Cs4OCl2 (space group Cmmm), interstitial H by an ML model of the study of a defect (r2SCAN, against HSE06's band edges) (remark: further charges may be stable) -> defect's formation energy in mid-gap, under the growth that favours it 0.4 eV
B1 NdSb(100)/half-Heusler HoNiSb(110) stack by ML-r2SCAN+rVV10 (remark: this method failed a lab check) -> work of separation 1.5 J/m²
LiAlSiS₄ (space group I-4), (112) facet, from the bulk band edges by ML-HSE06 -> ionization potential 7.9 eV
Hf₂Nb₂V₄B₃C₃ (space group C2/m), neutral point defect v_C, in the carbon-rich limit by ML-r²SCAN -> defect formation energy 2.6 eV
SrAg₅In (space group I-4m2) by ML-r²SCAN -> estimated band gap 0.0 eV
Cu₂WO₄ (space group P-1), point defect N_O by ML-r2SCAN with HSE06 band edges (remark: further charges may be stable) -> transition level above valence band (0/-1) 0.7 eV
amorphous Zr-Nb-Hf-Al-O (cation ratio Zr:Nb:Hf:Al = 77:9:8:6) by ML-r2SCAN+rVV10 (remark: a learned potential made the glass) -> Young's modulus 137 GPa
YAgZnF₆ (space group P-43n) by ML-HSE06 -> estimated band gap 4.7 eV